Properties predicted by machine learning for materials that may not exist.

## Ca3BiO3Cl3 [Pnma]
ML-r2SCAN results
elastic constant (C33): 66 GPa

## Ca$_4$MgTcO$_8$ [Cmmm, orthorhombic]
ML-r²SCAN+U results
bulk over shear modulus: 1.9

## Mg$_3$PtAg$_2$ [P$\bar{3}$m1, trigonal]
ML-r2SCAN results
predicted band gap with spin-orbit coupling: 0.0 eV

## Ti$_2$IrGa$_2$ [I4$_1$/amd, tetragonal]
ML-r2SCAN results
lowest plasmon: 17 eV

## trinickel tellurate [R3, rhombohedral], at 300 K
ML-r²SCAN+U results
median free path (heat carriers): 78 nm

## germanium(II) sulfide [Pnma, orthorhombic], P$_{S}$ center
ML-HSE06 results
remark: further charges may be stable
transition level below conduction band (0/-1): 1.5 eV

## Sr$_{12}$Nb$_9$Cu$_8$O$_{32}$ [Imm2, orthorhombic]
ML-r2SCAN results
resistivity times mean free path along best axis: 31 ×10⁻¹⁶ Ω m²

## Cs$_6$SrO$_4$ [P6$_3$mc, hexagonal]
ML-r²SCAN+rVV10 results
predicted least direct gap with spin-orbit coupling: 1.9 eV

## Sc$_2$Ir$_2$In [P4$_2$/mnm, tetragonal]
ML-r2SCAN results
Debye temperature of the mean phonon frequency: 276 K

## La$_2$Ti$_2$O$_5$Se$_2$ [C2/m, monoclinic]
ML-r2SCAN results
hole Frohlich coupling: 2.1

## Pd$_5$SnB [P4/mmm, tetragonal]
ML-r2SCAN results
permittivity at 633 nm (ε2): 24

## CuNi$_4$Rh [F$\bar{4}$3m, cubic]
ML-r2SCAN results
colour CIELAB (L*): 85